## Y3ZnSi2 (Pnma)
ML-r²SCAN results
elastic constant (C11): 146 GPa

## LaMn2OP (Cmcm, #63)
ML-r²SCAN results
lowest plasma frequency: 0.75 eV

## K2RaPa2O7 (Pnn2)
ML-r2SCAN shifted to the HSE06 gap with spin–orbit coupling results
direct absorption at 589 nm: 0.0 per μm

## K2CaTa2O7 (I4/mmm)
ML-r2SCAN shifted to the HSE06 gap results
refractive index at 589 nm (along c): 1.98